These calculated values have been blurred a little, so none is exact

{"compound": "cubic BN", "system": "C_N substitution paired with substitutional S on the N sublattice", "method": "approximate HSE06", "complex binding energy with E_F at the valence band's top [eV]": 0.54}